Estimates, from a fitted model

Columns: ML-estimated fundamental band gap [eV]; ML-estimated energy of formation [eV/at.]; ML-estimated room-temperature thermal conductivity [W/(m K)]
FeCl1.92I0.08 3.82 -1.15 2.04
Ba3 I2 O5 Yb2 3.16 -3.08 1.99
GdCu2Mo3O12 2.05 -2.02 1.91
Si0.97P0.03 1.12 -0.05 39.3
Ce3Ga2S8Br 2.34 -1.81 1.12
rubidium hexabromoplatinate(IV) (Rb2PtBr6) 1.81 -1.19 0.65
Cr0.93Ba0.07MgBiF 0.38 -1.33 2.29
As1 Cd6 O16 P3 4.31 -2.01 2.16
EuHS 1.85 -1.58 2.91
KSe (I4/mcm) 1.73 -1.10 1.12
Na5Y(SO4)4 7.05 -2.16 1.52
CsMgI3 4.77 -1.52 0.465
Cr1 Fe3 Ga1 O12 Si3 2.91 -2.41 2.61
Ba2 Ga1 Sc1 Te5 0.98 -1.42 0.71
La1 N5 Sr6 1.51 -0.90 1.62
NaAlS2 (C2/c) 4.38 -1.47 2.89
Gd0.8Pr0.2O2 (Fm-3m) 4.20 -3.37 2.73
Cs1.88K0.12Ga2Se5 2.20 -1.04 0.68
Mn0.75OPb0.25 (Fm-3m) 2.27 -1.73 2.73
AgGaSe1.76Te0.24 (I-42d) 1.64 -0.49 0.64
Ga8Te13.72Se1.28 1.01 -0.44 1.20
Cr3 Mo1 O7 1.53 -2.21 6.4
K2 O18 P6 Pt1 3.18 -2.23 2.50
Lu0.9985La0.0015AlO3 7.97 -3.72 7.0
In1.2Cu0.8Se2.01 1.03 -0.53 3.60
CsZr2N3 2.17 -1.48 5.4
Cs1 O8 W3 Y1 1.07 -2.49 3.56
In4 Pb1 Te3 0.31 -0.33 7.9
Cs4HgS2.4Se1.6HO0.5 2.08 -1.00 0.356
As2 Be1 Ge1 (Pmc21) 1.34 -0.22 29.4
Ag3TeI (Pm-3m) 0.86 -0.18 0.261
Hg0.846Tl0.094Ba2CuO4.08 1.51 -1.87 1.81